Estimates, from a fitted model

Columns: ML-estimated thermal conductivity [W/(m K)]; ML-estimated formation enthalpy [eV/atom]; ML-estimated Debye characteristic temperature [K]
Gd3Sc5O12: 3.64 -3.90 538
C0.75O0.25: 16.5 -0.16 423
CuCr1.35Sn0.65S4 (space group Fd-3m): 1.38 -0.71 313
Ca4EuAl3O10: 3.27 -3.44 537
Sr0.3Ca0.7F2: 4.05 -4.23 450
Ag0.69Sb0.31: 24.2 0.00 185
Ti0.43Zr0.57SbCo: 11.8 -0.72 397
CsAl2Te4Ag: 0.65 -0.72 146
potassium calcium trifluoride fluoroperovskite (space group Pm-3m): 4.36 -3.73 419
Zr3Se4Cl (space group P-1): 2.51 -1.64 254
EuFPbSbS3: 0.64 -1.46 201
MgMnSnS4: 1.71 -1.01 308
Co3TaS3.94Se0.06: 3.80 -0.72 305
Ba5Ga2Sb6: 0.91 -0.97 191
Rb4EuBr6: 0.76 -2.11 138
K0.75Na2.25AsSe4: 0.81 -0.84 174
Ti0.96Zr0.04Si: 15.8 -0.79 657
MgH4SO6: 1.86 -1.66 484
CsSmW2O8: 2.17 -2.70 294
TlAg9Se5 (space group R-3c): 0.200 -0.15 145
Ca3CuPtO6: 1.93 -2.19 403
Fe2Ge3Se8: 2.65 -0.37 199
YbCu4.18Al7.82: 39.6 -0.29 441
CoSbSe (space group Pbca): 6.2 -0.35 370
LaTi2AgO6: 1.51 -3.00 465
Na0.94K0.06F: 9.0 -2.98 471
ScNO3: 3.60 -1.85 422
HfCl4O12: 1.92 -0.54 244
Rb3SbO4: 1.49 -1.81 214
AlGdF6: 4.01 -4.13 395
TlAs0.92Sb0.08S2: 0.69 -0.27 155
Li2.97Rb0.03AsO4 (space group Pmn21): 5.3 -2.20 538